Surrogate-model predictions

ML-estimated r2SCAN run on rutile GeO2, Sb interstitial [-1] finished: rate-limiting migration barrier = 0.94 eV
ML-r2SCAN run on zinc-blende ZnTe, +1 state of interstitially diffusing Al finished: migration barrier = 1 eV
ML-estimated HSE06 run on HfO2, Co on interstitial sites with charge +1, monoclinic finished: migration barrier = 3 eV
ML-estimated r2SCAN run on Ga2O3 in C2/m, Fe migration by the interstitial mechanism, β-phase, charge +1 finished: migration barrier = 0.15 eV
estimated r2SCAN run on ZrO2 in P42/nmc, vacancy-mediated N diffusion, tetragonal, on O's site, paired with a vacancy of O, charge +3 finished: kinetic barrier to long-range diffusion = 1.04 eV
ML-estimated r2SCAN run on GaAs, substitutional C on the As sublattice diffusing with a As vacancy with charge 0, zinc-blende finished: migration barrier = 2.59 eV
estimated r2SCAN run on Al2O3 in R-3c, Mn migration by the interstitial mechanism, corundum, charge 0 finished: migration barrier = 2.02 eV
ML-predicted r2SCAN run on Y3Al5O12, Hf on interstitial sites in charge state 0, garnet finished: kinetic barrier to long-range diffusion = 1.17 eV
ML-predicted r2SCAN run on Ge in Fd-3m, hafnium migration by the vacancy mechanism, diamond-cubic, on Ge's site, paired with a vacancy of Ge, charge +2 finished: activation energy for migration = 1.7 eV
estimated r2SCAN run on zinc-blende GaP, Ta on interstitial sites with charge +2 finished: kinetic barrier to long-range diffusion = 1.83 eV
estimated r2SCAN meta-GGA run on zinc-blende boron arsenide, migration of the vanadium interstitial, charge state 0 finished: migration barrier = 2.54 eV
ML-HSE06 run on Y2O3 in Ia-3, interstitial Ni atom [+1], bixbyite finished: migration barrier = 0.91 eV
ML-estimated r2SCAN run on ZnSe in F-43m, S on the Se site paired with a Se vacancy with charge 0, zinc-blende finished: long-range migration barrier = 2.25 eV
surrogate HSE06 run on zinc-blende ZnS, W atom at an interstitial site in the 0 charge state finished: migration barrier = 1.19 eV
ML-estimated r2SCAN run on CdTe in F-43m, Br in interstitial configuration [+1], zinc-blende finished: rate-limiting migration barrier = 0.59 eV
ML-estimated HSE06 run on In2O3, Si atom at an interstitial site in the 0 charge state, bixbyite finished: energy barrier for diffusion (excluding formation) = 1.51 eV
surrogate r2SCAN meta-GGA run on LiTaO3 in R3c, interstitial vanadium diffusion, rhombohedral, +2 charge state finished: migration barrier = 2.26 eV
surrogate r2SCAN run on SrTiO3 in I4/mcm, Al on interstitial sites carrying total charge +1, tetragonal finished: migration energy = 1.22 eV
surrogate r2SCAN run on rutile TiO2, interstitial Pd, q = 0 finished: hopping barrier for long-range diffusion = 0.64 eV
surrogate HSE06 run on Si, interstitially diffusing Cr, q = +1, diamond-cubic finished: diffusion barrier = 0.74 eV
ML-HSE06 run on GaSb, P atom at an interstitial site [-1], zinc-blende finished: migration barrier = 0.84 eV
ML-r2SCAN run on SiC in P63mc, P_i in the +2 charge state, 4H finished: migration barrier = 1.77 eV
estimated r2SCAN run on SiO2 in P3221, interstitial Cu atoms in charge state 0, α-quartz finished: energy barrier for diffusion (excluding formation) = 0.14 eV
surrogate HSE06 run on AlAs in F-43m, interstitial F atom, q = +1, zinc-blende finished: migration barrier = 1.86 eV
ML-predicted HSE06 run on wurtzite BeO, +3 state of diffusing W interstitials finished: migration barrier = 2.55 eV
ML-r²SCAN run on TaN in P-6m2, hexagonal, vacancy-mediated vanadium diffusion on the N sublattice, WC-type finished: migration barrier = 4.62 eV
ML-r2SCAN run on ZnO, Cr on interstitial sites [+2], wurtzite finished: migration enthalpy = 0.96 eV
ML-estimated r2SCAN run on GaN in P63mc, W in interstitial configuration, q = +4, wurtzite finished: migration barrier = 1.47 eV